crystal	space group	theory	Debye temperature of the mean phonon frequency [K]
rhombohedral Mg$_{3}$Sc$_{4}$O$_{9}$	#146	ML-r2SCAN	723
hexagonal CsMgCl$_{3}$	#194	ML-r2SCAN+rVV10	302
monoclinic Mg$_{2}$CrNbO$_{6}$	#14	ML-r2SCAN+U	739
MoCr2Cu6	R3	ML-r2SCAN	342